A fitted model's guesses for known or invented materials.

According to ML-DFT-r2SCAN, YV₈Ta₃ intermetallic in No. 156 has a plasma frequency of 2.49 eV.
At the ML-r²SCAN+rVV10 level, MgAg₂GeSe₃S in No. 69 shows a G-modulus of 14.6 GPa.
At the ML-r²SCAN+rVV10 level, Sc₀.₈₄P₀.₁₆ metallic glass (remark: a learned potential made the glass) shows an elastic modulus of 68 GPa.
According to ML-DFT-r2SCAN, the HfMo₂/AlP (001) contact has an interface energy per unit area of 0.57 J m⁻².
At the ML-r²SCAN+rVV10 level, a (100)-oriented surface of BaAuGa intermetallic in No. 198 shows a surface energy of 0.92 J m⁻².
According to ML-HSE06+SOC, the interface of In₀.₅₆₂₅Al₀.₃₁₂₅Ga₀.₁₂₅P with GaAs₀.₈₁₂₅P₀.₁₈₇₅, strained to GaAs (001) (remark: this method failed a lab check) has a CBO (GaAs₀.₈₁₂₅P₀.₁₈₇₅ relative to In₀.₅₆₂₅Al₀.₃₁₂₅Ga₀.₁₂₅P) of -0.19 eV.
At the ML model of a dielectric-dependent hybrid+SOC level, the interface of β-Ga₂O₃ with β-AlIn₀.₂₅Ga₀.₇₅O₃, strained to β-In₂O₃ (001) (remark: this method failed a lab check) shows a CBO (β-AlIn₀.₂₅Ga₀.₇₅O₃ relative to β-Ga₂O₃) of 0.54 eV.
At the ML-DFT-r2SCAN level, an amorphous SiO₂/HfO₂ gate stack with 50% Lu–50% P oxide dipole layer (remark: a learned potential made the glass; this method failed a lab check; the HfO2 is largely crystalline) shows a threshold voltage shift of -0.267 V.
At the ML-r²SCAN+rVV10 with HSE06 band edges level, α-In₂Se₃ monolayer (octahedral In down) supported on Co (101̄0) (remark: this method failed a lab check) shows an n-type barrier height of -0.16 eV.
At the ML-DFT-r2SCAN level, a (111̄)-oriented surface of aluminum tin oxide (Al₂Sn₂O₇) in No. 15 shows an IP of 7.58 eV.
At the ML-r²SCAN with HSE06 band edges level, the Ag/AlN (101̄0) contact (remark: this method failed a lab check) shows an n-type barrier height of 3.10 eV.
According to ML-r²SCAN with HSE06 band edges, interstitial H in tantalum nickel sulfide (Ta₂Ni₃S₈) in No. 55 (at the defect's most favorable μ limit) (remark: further charges may be stable) has a formation energy with the Fermi level at midgap of 0.81 eV.
According to ML-DFT-r2SCAN, a dilute solid solution of aluminum in gamma-nickel has a heat of solution with respect to the pure elemental solute of -1.50 eV.
According to ML-r²SCAN and r²SCAN+rVV10, Cs₃InSbAs in No. 46 has a static dielectric constant κ of 11.1.
According to ML-r²SCAN+rVV10, amorphous Al73Ta20Mo7 oxide (remark: a learned potential made the glass) has a mass per unit volume of 4.76 g/cc.
According to ML-r²SCAN+rVV10, wurtz-stannite AgCd₂GaS₄ (100) on a polar orthorhombic ZrO₂ (100) substrate (remark: this method failed a lab check) has a work of separation of 0.76 J m⁻².
According to an ML model of a dielectric-dependent hybrid+SOC, the interface of β-Al₀.₂₅In₀.₅Ga₁.₂₅O₃ with β-Al₁.₂₅In₀.₂₅Ga₀.₅O₃, strained to β-AlIn₀.₂₅Ga₀.₇₅O₃ (001) (remark: this method failed a lab check) has a VBO (β-Al₀.₂₅In₀.₅Ga₁.₂₅O₃ relative to β-Al₁.₂₅In₀.₂₅Ga₀.₅O₃) of 0.43 eV.
According to ML-DFT-r2SCAN, zinc indium tin selenide (ZnIn₂SnSe₆) in No. 18 has an electron band mass of 0.181 m_0.
At the ML-DFT-r2SCAN level, Zr₁₄Al₂V₃Fe₄Si in No. 6 shows a plasma frequency of 1.51 eV.
At the ML-r²SCAN with HSE06 band edges level, the Lu/diamond (100) contact (remark: this method failed a lab check) shows an n-type barrier height of 4.25 eV.
At the ML-r²SCAN with HSE06 band edges level, the V₂Ga₅/diamond (100) contact (remark: this method failed a lab check) shows an n-type barrier height of 4.16 eV.
According to ML-DFT-r2SCAN, a-AlLaOx (Al:La = 81:19) (remark: a learned potential made the glass) has a zero-frequency dielectric constant of 11.8.
According to ML-r²SCAN+rVV10, a-Zr₀.₄₅Si₀.₃₇B₀.₁₅P₀.₀₃O₁.₉₄ (remark: a learned potential made the glass) has a mass per unit volume of 3.63 g/cc.
At the ML-DFT-r2SCAN level, an amorphous SiO₂/HfO₂ gate stack with 75% Ti–25% Sc oxide dipole layer (remark: a learned potential made the glass; this method failed a lab check; the HfO2 is largely crystalline) shows a threshold voltage shift of -0.066 V.